crystal	method	estimated first layer's gap [eV]
Ge0.1875Si0.8125/Ge0.5Si0.5, strained to Ge (001)	ML-HSE06+SOC	0.51
In0.625Ga0.375As0.4375P0.5625/In0.875Al0.125As0.375P0.625, strained to InAs0.625P0.375 (001)	ML-HSE06+SOC	0.7
Zn0.875Mg0.125O/Zn0.9375Cd0.0625O, strained to ZnO (0001)	ML-HSE06+SOC	2.7
Si0.375Ge0.53125Sn0.09375/Si0.65625Ge0.34375 on Cd0.625Mg0.375S(110)	ML-HSE06+SOC	0.50
Ga0.3125Al0.6875N/Zn0.75Cd0.25O, strained to Mg0.1875Zn0.8125O (0001)	ML-HSE06+SOC	3.9
GaSb0.625As0.375/Al0.125In0.875P, strained to InP (110)	ML-HSE06+SOC	0.7
Hg0.3125Cd0.6875Te/MgTe on CdTe(001)	ML-HSE06+SOC	0.7
InAs/Ga0.25In0.75P, strained to InAs (001)	ML-HSE06+SOC	0.29
Al0.125Ga0.875Sb/In0.0625Al0.9375As on InP(001)	ML-HSE06+SOC	0.7
InSb/Al0.8125In0.1875Sb, strained to In0.875Ga0.125Sb (001)	ML-HSE06+SOC	0.09
MgSe/InAs, strained to InP (001)	ML-HSE06+SOC	3.6
AlAs/Al0.9375Ga0.0625As0.0625P0.9375, strained to In0.75Al0.25As (001)	ML-HSE06+SOC	1.4